Q: What does ML-DFT-r2SCAN give for the (110) face of orthorhombic La4KCs3Se8 (space group Pmn21)?
A: The ionization energy is 4.2 eV.

Q: What does ML-r2SCAN+rVV10 give for the (110) face of tetragonal Co5Li2K3O10 (space group I-42d)?
A: The ionization energy is 3.9 eV.

Task: estimate the ML-r2SCAN+rVV10 result for the (001) face of triclinic tantalum trisulfide (space group P-1).
Answer: ionization energy 5.3 eV

Task: estimate the ML-DFT-r2SCAN result for the (01-11) face of trigonal PbZr3Hf3CO16 (space group P3m1).
Answer: ionization energy 6.8 eV

Task: estimate the ML-r2SCAN+U result for the (20-1) face of monoclinic V2ZrMnO6 (space group P21/m).
Answer: ionization energy 4.3 eV

Task: estimate the ML-DFT-r2SCAN result for the (001) face of tetragonal ordered PbTe0.2Se0.8 (space group I4/m).
Answer: ionization energy 4.7 eV

Task: estimate the ML-r2SCAN+rVV10 result for the (011) surface of Hg3SbAsS3 (space group P21/c).
Answer: ionization energy 5.6 eV

Task: estimate the ML-DFT-r2SCAN result for the (110) face of orthorhombic Ba2GeSe4 (space group Ama2).
Answer: ionization energy 5.9 eV

Q: What does ML-DFT-r2SCAN give for the (010) surface of ScGaAl2O6 (space group Cm)?
A: The ionization energy is 6.7 eV.

Task: estimate the ML-DFT-r2SCAN result for the (201) surface of C5H7N3O2 (space group P-1).
Answer: ionization energy 5.9 eV

Q: What does ML-DFT-r2SCAN give for the (010) face of monoclinic HfGaLiSiN4 (space group Pc)?
A: The ionization energy is 4.6 eV.

Q: What does ML-DFT-r2SCAN give for the (100) surface of ZnSc2F8 (space group C2/m)?
A: The ionization energy is 9.5 eV.

Task: estimate the ML-DFT-r2SCAN result for the (010) face of orthorhombic VCr2BO6 (space group Pna21).
Answer: ionization energy 5.0 eV

Q: What does ML-DFT-r2SCAN give for the (011) face of triclinic Sn3TaHfNd3O15 (space group P-1) (remark: 4f levels left out)?
A: The ionization energy is 6.4 eV.

Task: estimate the ML-DFT-r2SCAN result for the (11-20) face of rhombohedral VCu3SeS3 (space group R3m).
Answer: ionization energy 4.7 eV

Task: estimate the ML-r2SCAN+rVV10 result for the (100) face of cubic ScLiSe2 (space group Fd-3m).
Answer: ionization energy 5.5 eV